Predictions of a model fitted to DFT for possibly hypothetical materials:

| Crystal | Space group | Case | Theory | Surface energy [J/m²] |
|---|---|---|---|---|
| MnPd3Ru4 | Immm | (114) surface | ML-r2SCAN | 2.0 |
| CuN2Sr3 | C2/c | (001) surface | ML-r2SCAN | 0.6 |
| AlNd3Se6 | Cmc21 | (130) surface | ML-r²SCAN+rVV10 | 0.7 |
| Cu2Ga3 | P4/mbm | (111) surface | ML-r2SCAN | 0.8 |
| Ca2N3Ti4 | P-3m1 | (0001) surface | ML-r2SCAN | 0.7 |
| CsPaPdSe3 | P21/m | (10-1) surface | ML-r²SCAN+rVV10 | 0.3 |
| Hf3Mn2Sb | P-3m1 | (10-12) surface | ML-r2SCAN | 1.4 |
| AgPdS3Sb | P212121 | (011) surface | ML-r2SCAN | 0.4 |